Machine-learning estimates for real and hypothetical materials (not calculations).

compound  method  remark  W_sep [J/m2]
two-layer CuAlP2Se6  ML-r2SCAN+rVV10  this method failed a lab check  0.270
two-layer ZrTe2  ML-r2SCAN+rVV10  this method failed a lab check  0.323
two-layer SnPS3  ML-r2SCAN+rVV10  this method failed a lab check  0.241
two-layer VBiS4  ML-r2SCAN+rVV10  this method failed a lab check  0.288
two-layer NbCoTe4  ML-r2SCAN+rVV10  this method failed a lab check  0.365
two-layer Ta2VO6  ML-r2SCAN+rVV10  this method failed a lab check  0.396
two-layer CrAgTa2S6  ML-r2SCAN+rVV10  this method failed a lab check  0.368
two-layer CdI2O6  ML-r2SCAN+rVV10  this method failed a lab check  0.789
two-layer VFe2S2  ML-r2SCAN+rVV10  this method failed a lab check  0.372
two-layer PtTe  ML-r2SCAN+rVV10  this method failed a lab check  0.712
two-layer PtSeO  ML-r2SCAN+rVV10  this method failed a lab check  0.361
two-layer ZrTe  ML-r2SCAN+rVV10  this method failed a lab check  0.493